According to ML-r2SCAN meta-GGA, the ScTaC2(0001) surface (space group No. 166) has an adsorption energy of O by r2SCAN of -1.68 eV.

According to an ML model of the study of adsorption in HSE06+D4 (starting from r2SCAN's structures), the (110) surface of TiC (space group Fm-3m) has an adsorption energy of H by HSE06+D4 of -1.21 eV.

At the ML-RPBE level, the Sr4Si3Sn3GeBi(210) surface (space group No. 115) shows an adsorption energy of N by RPBE of -0.03 eV.

According to ML-RPBE, the (21-1) surface of AuSbTe (space group C2/c) has an adsorption energy of S by RPBE of 0.29 eV.